Values estimated by a neural network for possibly hypothetical materials (not simulated directly).

Compound; Symmetry; Functional; Result
MnTaY2Si2; P-4m2; ML-r²SCAN; ε2 at 2 eV excluding the intraband (Drude) term 16.5
BaMgAs; C2/m; ML-r²SCAN+rVV10; theoretical density 4.29 g/cm^3
V2SeO8; Cmm2; ML-r²SCAN+rVV10 shifted to the HSE06 gap; direct-transition absorption coefficient α(589 nm) 0.0 per μm
FrTlCl3; Pm-3m; ML-r²SCAN+rVV10; E_form (SOC) -1.55 eV per atom
GeSi3Te6; R-3; ML-HSE06+D3; theoretical density 5.07 g/cm^3
AgPdSr; C2/m; ML-r²SCAN; root mean square (RMS) electron velocity on the Fermi surface 6.84 ×10⁵ m/s
Ni3CoGe8; Pm-3m; ML-r²SCAN; Debye temperature from the mean phonon frequency 333 K
P21/c Pt5Se4(001) on P21/c ZrO2(111); -; ML-r²SCAN+rVV10; shortest nearest-neighbour distance across the interface 2.08 Å